Ba8Sr4Ge6SbP in R3m | ML-r²SCAN | bulk modulus B_0: 29.0 GPa